Q: What does ML-r2SCAN give for SrSc4O [Cmcm]?
A: The universal anisotropy index is 0.6.

Task: estimate the ML-r2SCAN+rVV10 shifted to the HSE06 gap result for SnS2O6F2 [P-1].
Answer: refractive index at 589 nm 1.7

Task: estimate the ML-r2SCAN result for RaNb2O6 [Pbam].
Answer: mean longitudinal polar phonon 69 meV

Q: What does ML-r2SCAN give for CaNiGa6 [P4/mmm]?
A: The mean sound speed is 2.7 km/s.

Task: estimate the ML-r2SCAN result for Ir2CaSrP2 [P-3m1].
Answer: mean sound speed 2.7 km/s

Q: What does ML-r2SCAN give for Ga3CaBa [Cmcm]?
A: The unscreened plasma energy of free electrons is 2.6 eV.

Task: estimate the ML-r2SCAN result for RePt [Fd-3m].
Answer: density 19 g/cm³

Q: What does ML-r2SCAN+rVV10 give for CuNiSe3 [C2/m]?
A: The elastic constant (C12) is 45 GPa.

Q: What does ML-r2SCAN give for PtCoFe4B2 [I4/mcm]?
A: The interband ε2 (0.5 eV) is 80.

Q: What does ML-r2SCAN+rVV10 shifted to the HSE06 gap give for LaKGeSe4 [P21]?
A: The birefringence at 589 nm is 0.17.

Q: What does ML-r2SCAN + spin-orbit coupling give for Li5Ac2OsO9 [Ia-3]?
A: The valence spin splitting coefficient α is 0.000 eV Å.

Q: What does ML-r2SCAN+rVV10 with HSE06 band edges give for cubic SrO(100) on a scheelite-type HfGeO4(112) substrate, lattice match 2?
A: The conduction offset (film less substrate) is -0.5 eV.